{"compound": "Co3MgSc2Zn4", "space_group": "P-4m2, tetragonal", "method": "ML-r2SCAN meta-GGA", "elastic constant (C66) [GPa]": 50.6}